Within ML-r2SCAN meta-GGA, Na₃P₁₁ in Cm is found to have an ε_s of 9.2. Within ML-r2SCAN meta-GGA, Ba₂H₆Ir₈Se₁₉Th₃ in Imma is found to have a ΔE_f of -0.90 eV atom⁻¹. InGaSb₂(100) (P4̄m2) [zincblende (110)] grown on AlInN₂(100) (Pmc2₁) [wurtzite (11-20)], lattice match 2 was studied in ML-r²SCAN+rVV10 with HSE06 band edges, where its valence band offset ΔE_v (positive if lower in AlInN₂) equals 1.73 eV. (ClO2)RuF6 in P2/c was studied in ML-r²SCAN+rVV10, where its ΔE_f equals -1.33 eV atom⁻¹. Within ML-HSE06 with spin-orbit coupling where it matters, averaged at 300 K, over all directions, Cu₃GeS₂SbTe₄Tl₂ in Fmm2 is found to have an average hole effective mass (HSE06) of 0.48 mₑ. Within ML-r2SCAN meta-GGA, amorphous 36.9SnO₂–26.8ZrO₂–24.6CaO–11.7In₂O₃ (mol%) (remark: a learned potential made the glass) is found to have a zero-frequency dielectric constant of 16.3. GaGeZn₂ in P4/mmm was studied in ML-r2SCAN meta-GGA, where its predicted energy band gap equals 0.00 eV. Within ML-r²SCAN+rVV10 with HSE06 band edges, a Te-on-S substitution in Ag₂Ga₂SSe₃ in C2 (remark: further charges may be stable) is found to have a (0/-1) CTL above the VBM of 1.94 eV. Within ML-RPBE, the Mg₉Ni₇Sn₈ (1 1 0) surface in F4̄3m is found to have a RPBE-calculated hydrogen adsorption energy ΔE_H* of -0.44 eV. Within ML-r2SCAN meta-GGA, HoTiCo4 in F-43m is found to have an unscreened plasma frequency of 3.25 eV. Within ML-r2SCAN meta-GGA, I in Rh at 450 K is found to have an intergranular segregation free energy of -1.35 eV. Rb3BeF5 in I4/mcm was studied in ML-r2SCAN meta-GGA, where its CBM effective mass equals 0.53 mₑ.